Machine-learned estimates follow: all values approximate what the named method would give, and none is a calculation or measurement. Some random noise has been added.

As for a vacancy of Si next to La on Si's site in zinc-blende SiGe (F-43m, an ordered alloy), the complex binding energy (neutral defects, energy cost of separating the pair) with ML-predicted hybrid DFT (HSE06) comes out at about 3.04 eV.
The ML-predicted hybrid DFT (HSE06) prediction for the binding energy E<sub>b</sub> for neutral pair from neutral constituents (energy released on pairing) of interstitial Co next to interstitial Pd in zinc-blende SiGe (F-43m, an ordered alloy) is 0.9 eV.
The short answer is that the ML-predicted hybrid DFT (HSE06) E_bind (energy released on pairing) for neutral pair from neutral constituents for Cd on Ge's site next to interstitial Pd in zinc-blende SiGe (F-43m, an ordered alloy) is 1.5 eV.
Note that the ML-predicted hybrid DFT (HSE06) pairing energy for neutral pair from neutral constituents (positive means attraction) for a defect pair of a substitutional bromine dopant and a carbon interstitial in diamond cubic silicon is about 2.03 eV.
For the binding energy (positive if they attract) (between neutral defects) for the iron–selenium complex (Fe_{Ge}–Se_{Ge}) in zinc-blende SiGe (F-43m, no. 216, ordered arrangement of the alloy atoms), the ML-predicted hybrid DFT (HSE06) value is 2.1 eV.
